Estimates, from a fitted model

Columns: ML-estimated heat of formation [eV/atom]; ML-estimated volume per atom [Å³]; ML-estimated melting temperature [K]
orthorhombic Pb4Gd5 (space group Pnma) -0.68 29.7 1558
TlNiSe2 -0.32 22.5 960
Zr0.9Cr0.1 -0.03 22.1 1578
Cu4LuO10B3 -2.04 10.67 1485
H4Pd 0.10 7.42 444
FeN0.728As0.182 -0.21 10.06 1480
TiV2 -0.04 15.28 1729
Li8Te2S3O17 -1.95 11.96 936